Formula & Symmetry & Case & Functional & Remark & Result \\
\hline
ScCrSi2 & Pmmn & - & ML-r2SCAN & - & formation energy -0.5 eV/atom \\
La2Sc4Mg3O2 & I4/mmm & - & ML-r2SCAN & - & plasma frequency 2.5 eV \\
melt-quenched amorphous Ga19.7Nb7.5Ti5.4Bi3.2O64.1 & - & - & ML-r2SCAN & a learned potential made the glass & static dielectric constant 17 \\
orthorhombic AgGaSe2 & - & absolute temperature 300 K & ML-r2SCAN & - & isotopically pure lattice thermal conductivity 0.8 W/(m K) \\